Output of a DFT surrogate for known or invented materials.

We ran ML-r2SCAN+rVV10 on a neutral Te vacancy in Th8Zr3Te4S (R-3m) (Te-rich) and found that its formation energy is 4.20 eV.